Machine-learning estimates, not calculations

ML-predicted r2SCAN+rVV10 run on Pm-3m PrCd(100) on Fm-3m CdF2(110) (remark: this method failed a lab check: work of separation) finished: work of separation = 2.6 J/m²
ML-predicted r2SCAN+rVV10 run on rhombohedral Bi4Se3(0001)/tetragonal Cr5B3(112) finished: work of separation = 2.94 J/m²
ML-predicted r2SCAN+rVV10 run on hexagonal Ta5N6(10-10)/orthorhombic Ca2SiO4(100) (remark: this method failed a lab check: work of separation) finished: work of separation = 1.48 J/m²
ML-predicted r2SCAN+rVV10 run on hexagonal La(0001)/TaN(10-10) [P-62m] finished: work of separation = 3.41 J/m²
ML-predicted r2SCAN+rVV10 run on MAX-phase Zr2InN(0001)/rhombohedral PdCoO2(01-15) finished: work of separation = 4.51 J/m²
ML-predicted r2SCAN+rVV10 run on Cu3Au(111) in contact with YAlO3(001) (remark: this method failed a lab check: a work of adhesion's change between two substrates) finished: work of separation = 1.06 J/m²
ML-predicted r2SCAN+rVV10 run on Fm-3m PtSn2(111) on F-43m BP(110) (remark: this method failed a lab check: work of separation) finished: work of separation = 1.12 J/m²
ML-predicted r2SCAN+rVV10 run on Be(0001) in contact with Zr-ended Zr2SnC(0001) (remark: this method has passed no lab check, and failed one on pairs that react) finished: work of separation = 3.84 J/m²
ML-predicted r2SCAN+rVV10 run on hexagonal Be(0001)/cubic CsPbCl3(100) (remark: this method failed a lab check: work of separation) finished: work of separation = 0.46 J/m²
ML-predicted r2SCAN+rVV10 run on Pnma Nb2C(100) on P63/mmc WB2(10-12) finished: work of separation = 4.44 J/m²
ML-predicted r2SCAN+rVV10 run on tetragonal Mo5Si3(110)/tetragonal CdSnAs2(110) (remark: this method failed a lab check: work of separation) finished: work of separation = 2.51 J/m²
ML-predicted r2SCAN+rVV10 run on Fd-3m ZnAl2O4(100) on Fm-3m CaF2(110) finished: work of separation = 1.04 J/m²